ML estimates for materials that may not exist.

With ML-r2SCAN on a learned potential's paths, we obtain for tungsten vacancy migration in MgNi5P7W5 (space group I4/m) (path: the easiest) a migration energy ΔEm of 3.53 eV.
With ML-r2SCAN on a learned potential's paths, we obtain for Be_i diffusion in Be2Ge2AsP3 (space group C2) (ion charge: 2, path: the easiest) a migration energy ΔEm of 0.50 eV.
With ML-r2SCAN on a learned potential's paths, we obtain for Cu migration by the vacancy mechanism in Cu2TiO4 (space group P4122) (charge: 2, path: the easiest) a migration energy ΔEm of 0.71 eV.
With ML-r2SCAN on a learned potential's paths, we obtain for oxygen vacancy migration in MgTa4O11 (space group P6_322) (ion charge: -2, path: the easiest) a migration energy ΔEm of 0.64 eV.
Calculations on Na_i diffusion in NaMn2F6 (space group C2/m) (path: the easiest) with ML-r2SCAN on a learned potential's paths yield a migration energy ΔEm of 0.26 eV.
Calculations on Sn migration by the vacancy mechanism in ZnSnTeO6 (space group Iba2) (charge: 2, path: the easiest) with ML-HSE06 on a learned potential's paths yield a migration energy ΔEm of 2.29 eV.
With ML-r2SCAN+rVV10 on a learned potential's paths, we obtain for selenium vacancy migration in Sc5RhSe8 (space group Immm) (ion charge: -2, path: the easiest) a migration energy ΔEm of 1.59 eV.
Calculations on O migration by the vacancy mechanism in Li6Sc4Cd3Si3O18 (space group I41/a) (charge: -2, path: the easiest) with ML-HSE06 on a learned potential's paths yield a migration energy ΔEm of 0.81 eV.
Calculations on Ge_i diffusion in CaRuGe3 (space group I4mm) (path: the easiest) with ML-r2SCAN on a learned potential's paths yield a migration energy ΔEm of 0.31 eV.
Calculations on tin vacancy migration in Mn5SnBr12 (space group C2/m) (ion charge: 1, path: the easiest) with ML-r2SCAN+U+rVV10 on a learned potential's paths yield a migration energy ΔEm of 1.24 eV.
Calculations on tantalum vacancy migration in Ta2O4(CO3) (space group P2/m) (ion charge: 2, path: the easiest) with ML-HSE06 on a learned potential's paths yield a migration energy ΔEm of 2.57 eV.
Calculations on silicon vacancy migration in hexagonal chromium disilicide (path: the easiest) with ML-r2SCAN on a learned potential's paths yield a migration energy ΔEm of 0.56 eV.